Machine-learning estimates, not calculations

crystal  functional  work of interfacial separation [J m⁻²]
MgS(100) (Fm-3m) on top of NbRuSb(110) (F-43m)  ML-predicted r²SCAN+rVV10  1.08
Zr₅Si₃(0001) (P6₃/mcm) on top of YbHg(111) (Pm-3m)  ML-predicted r²SCAN+rVV10  2.26